ML estimates.

With an ML model of a learned potential, we obtain for SiSrTaO$_x$N$_y$ glass (Si:Sr:Ta = 44:39:17, O:N = 63:37) a ρ$_{mass}$ of 4.51 g cm⁻³. With ML-r²SCAN with HSE06 band edges, we obtain for the point defect As$_\text{Ge}$ in chalcopyrite magnesium germanium phosphide (remark: further charges may be stable) a charge-state transition level (1+/0) referenced to the VBM of 1.52 eV.